Estimated by a model fitted to DFT

{"compound": "SrAgP(10-12) [P63/mmc] with a molybdenum monocarbide (10-10) [P-6m2] overlayer", "method": "surrogate r2SCAN+rVV10", "remark": "this method failed a lab check: work of separation", "W_sep [J/m2]": 2}
{"compound": "NdMg2(111) [Fd-3m] with a Nb2AlC(0001) [P63/mmc] overlayer", "method": "surrogate r2SCAN+rVV10", "W_sep [J/m2]": 3.1}
{"compound": "Pnma PdGe(101) on I4/mmm TaNi2(112)", "method": "surrogate r2SCAN+rVV10", "W_sep [J/m2]": 3.4}
{"compound": "LaMg3(111) [Fm-3m] with a niobium diboride (10-11) [P6/mmm] overlayer", "method": "surrogate r2SCAN+rVV10", "W_sep [J/m2]": 2.5}
{"compound": "strontium cyanamide (11-20) [R-3m] with a titanium monoselenide (10-10) [P63/mmc] overlayer", "method": "surrogate r2SCAN+rVV10", "remark": "this method failed a lab check: work of separation", "W_sep [J/m2]": 0.5}
{"compound": "antimony telluride (0001) [R-3m] with a strontium fluoride (111) [Fm-3m] overlayer", "method": "surrogate r2SCAN+rVV10", "W_sep [J/m2]": 0.3}
{"compound": "P6/mmm ZrB2(0001) on P6/mmm LaCu2(10-11)", "method": "surrogate r2SCAN+rVV10", "W_sep [J/m2]": 4.1}
{"compound": "I41/amd Mo2N(001) on Cmmm BiTi8O7(010)", "method": "surrogate r2SCAN+rVV10", "W_sep [J/m2]": 2.9}
{"compound": "P63/mmc Hf(0001) on I4/m Ba2CaWO6(101)", "method": "surrogate r2SCAN+rVV10", "remark": "this method failed a lab check: work of separation", "W_sep [J/m2]": 1.6}
{"compound": "Co2MnSi(111) [Fm-3m] with a tungsten disilicide (110) [I4/mmm] overlayer", "method": "surrogate r2SCAN+rVV10", "W_sep [J/m2]": 4.2}
{"compound": "holmium(0001) [P63/mmc] with a ZrNi3(10-11) [P63/mmc] overlayer", "method": "surrogate r2SCAN+rVV10", "W_sep [J/m2]": 4}
{"compound": "lanthanum borate (011) [Pnma] with a lanthanum indate (110) [Pnma] overlayer", "method": "surrogate r2SCAN+rVV10", "W_sep [J/m2]": 1.5}
{"compound": "titanium disilicide (010) [Cmcm] with a tungsten monoboride (001) [I41/amd] overlayer", "method": "surrogate r2SCAN+rVV10", "W_sep [J/m2]": 4.1}
{"compound": "TaMoN(001) [P4/nmm] with a Ni3Sn4(001) [C2/m] overlayer", "method": "surrogate r2SCAN+rVV10", "W_sep [J/m2]": 1.7}
{"compound": "Sr2In2O5(100) [Ima2] with a HgIn(10-14) [R-3m] overlayer", "method": "surrogate r2SCAN+rVV10", "remark": "this method failed a lab check: work of separation", "W_sep [J/m2]": 2}
{"compound": "lithium zinc nitride (100) [F-43m] with a magnesium fluoride (110) [P42/mnm] overlayer", "method": "surrogate r2SCAN+rVV10", "W_sep [J/m2]": 0.6}